Estimated by a model fitted to DFT

| compound | theory | remark | work per unit area to separate the interface into two free surfaces [J/m²] |
|---|---|---|---|
| tetragonal TiAl3(001)/cubic RbI(100) stack | ML-r2SCAN+rVV10 | this method failed a lab check: work of separation | 0.5 |
| orthorhombic AlGaN2(100) [wurtzite (11-20)]/orthorhombic Bi2SiO5(100) stack | ML-r2SCAN+rVV10 | - | 3.38 |
| cubic BaSnO3(110)/cubic Cs2PtCl6(110) stack | ML-r2SCAN+rVV10 | - | 0.32 |
| orthorhombic BaAg2(112)/tetragonal FePt(001) stack | ML-r2SCAN+rVV10 | - | 2.16 |
| face-centered cubic Rh(100)/tetragonal Cu2CdSnS4(001) stack | ML-r2SCAN+rVV10 | this method failed a lab check: work of separation | 2.37 |
| orthorhombic Pt2Ge3(001)/orthorhombic IrSi(011) stack | ML-r2SCAN+rVV10 | - | 2.94 |
| cubic NaCl(100)/cubic ScNiSb(100) stack | ML-r2SCAN+rVV10 | - | 0.45 |
| D0a Cu3Al(100)/C11b TaNi2(110) stack | ML-r2SCAN+rVV10 | - | 4.1 |
| hexagonal ZnO(0001)B/wurtz-stannite AgCd2GaS4(110) stack | ML-r2SCAN+rVV10 | - | 1.08 |
| hexagonal Hf(10-11)/tetragonal TaO2(101) stack | ML-r2SCAN+rVV10 | - | 2.98 |
| F-43m InSb(110) on Pm-3m PbTiO3(100) | ML-r2SCAN+rVV10 | - | 0.45 |
| β-Co(110)/B3 AlSb(110) stack | ML-r2SCAN+rVV10 | this method failed a lab check: work of separation | 2.71 |
| cubic RuAl(100)/tetragonal Rb2HgO2(001) stack | ML-r2SCAN+rVV10 | this method failed a lab check: work of separation | 0.48 |
| WC-type ZrTe(10-11)/cubic pyrochlore Ca2Nb2O7(110) stack | ML-r2SCAN+rVV10 | this method failed a lab check: work of separation | 1.28 |
| trigonal BaZnO2(0001)/cubic PbF2(110) stack | ML-r2SCAN+rVV10 | - | 0.83 |
| cubic ZrRh3(100)/cubic Cu3VS4(100) stack | ML-r2SCAN+rVV10 | this method failed a lab check: work of separation | 2.09 |